A machine-learned model estimated all of the following values to approximate the stated functional; they are not calculations or measurements. Some random noise has been added.

Density functional theory with ML-estimated DFT (r2SCAN) puts the energy of segregation (dopant at the optimal interface site minus dopant in the semiconductor) for one Nb atom in an interstitial position at an interface site in the Ti3Cu4/silicon(100) stack (remark: an idealized interface) at about -1.95 eV.
The predicted binding energy (positive if they attract) (between neutral defects) for $\mathrm{Pt_{Si}}$–$\mathrm{Ba_{Si}}$ in diamond cubic Si (Fd-3m), using ML-estimated hybrid DFT (HSE06), is 1.8 eV.
Question: For ruthenium(0001) bonded to rutile-type titanium dioxide (110) with P impurities at 5.2e14 cm⁻² in between (remark: this method failed a lab check: a work of adhesion's change between two substrates), what is the work of separation after relaxation in ML-estimated r2SCAN+rVV10? Answer: 1.1 J m-2.
As for Bi on the Si sublattice at the interface that silicon(110) forms with titanium (remark: an idealized interface), the interfacial segregation energy with ML-estimated DFT (r2SCAN) comes out at -0.9 eV.
Property: work of separation; system: nickel(001)/niobium pentoxide (110) with an amount of F equivalent to 0.83 ML between film and substrate (remark: this method failed a lab check: a work of adhesion's change between two substrates); ML-estimated r2SCAN+rVV10 value: 0.7 J m-2.
